Estimates for ideal, clean interfaces

With ML-estimated r²SCAN+rVV10, we obtain for hexagonal AuSn(0001) with an α-Al(100) overlayer a work per unit area to separate the interface into two free surfaces of 2.35 J m⁻².
Calculations on tetragonal BiOI(001) with an anti-ThCr2Si2-type Gd2BiO2(001) overlayer with ML-estimated r²SCAN+rVV10 (remark: this method failed a lab check: work of separation) yield a work per unit area to separate the interface into two free surfaces of 1.58 J m⁻².
Calculations on Immm V3B4(001) on R-3m LaCuO2(01-12) with ML-estimated r²SCAN+rVV10 (remark: this method failed a lab check: work of separation) yield a work per unit area to separate the interface into two free surfaces of 2.39 J m⁻².
Calculations on P63/mmc CuS(0001) on I4/mcm Mo5Si3(110) with ML-estimated r²SCAN+rVV10 yield a work per unit area to separate the interface into two free surfaces of 3.04 J m⁻².
Calculations on cubic Yb(100) with a cubic MgPd(111) overlayer with ML-estimated r²SCAN+rVV10 yield a work per unit area to separate the interface into two free surfaces of 2.75 J m⁻².
Calculations on P63/mmc NiSb(0001) on P-6c2 BaTiSi3O9(0001) with ML-estimated r²SCAN+rVV10 (remark: this method failed a lab check: work of separation) yield a work per unit area to separate the interface into two free surfaces of 1.48 J m⁻².
With ML-estimated r²SCAN+rVV10, we obtain for hexagonal SrPd5(10-10) with a MAX-phase Ti2AlN(0001) overlayer a work per unit area to separate the interface into two free surfaces of 4.98 J m⁻².
With ML-estimated r²SCAN+rVV10, we obtain for perovskite NdScO3(001) with a tetragonal BiOCl(001) overlayer a work per unit area to separate the interface into two free surfaces of 0.62 J m⁻².
Calculations on Cmcm CaAg(001) on I4/mcm CuAl2(101) with ML-estimated r²SCAN+rVV10 yield a work per unit area to separate the interface into two free surfaces of 1.94 J m⁻².
Calculations on rhombohedral Ga2O3(01-12) with a tetragonal Ti5Te4(110) overlayer with ML-estimated r²SCAN+rVV10 (remark: this method failed a lab check: work of separation) yield a work per unit area to separate the interface into two free surfaces of 1.05 J m⁻².
Calculations on CsCl-type SmRh(100) with a cubic TiN(100) overlayer with ML-estimated r²SCAN+rVV10 yield a work per unit area to separate the interface into two free surfaces of 2.8 J m⁻².
With ML-estimated r²SCAN+rVV10, we obtain for tetragonal Ti4O5(101) with an orthorhombic Cu2SnTe3(101) overlayer a work per unit area to separate the interface into two free surfaces of 2.14 J m⁻².
Calculations on Fm-3m Ir(110) on Cmc21 WP2(010) with ML-estimated r²SCAN+rVV10 yield a work per unit area to separate the interface into two free surfaces of 3.71 J m⁻².
Calculations on rhombohedral CuRhO2(01-12) with an orthorhombic Mg2SiO4(100) overlayer with ML-estimated r²SCAN+rVV10 yield a work per unit area to separate the interface into two free surfaces of 1.55 J m⁻².
With ML-estimated r²SCAN+rVV10, we obtain for PbFCl-type NdSF(001) with a hexagonal NiSb(0001) overlayer (remark: this method failed a lab check: work of separation) a work per unit area to separate the interface into two free surfaces of 1.64 J m⁻².
With ML-estimated r²SCAN+rVV10, we obtain for enargite Cu3AsS4(110) with a tetragonal YPO4(110) overlayer a work per unit area to separate the interface into two free surfaces of 0.52 J m⁻².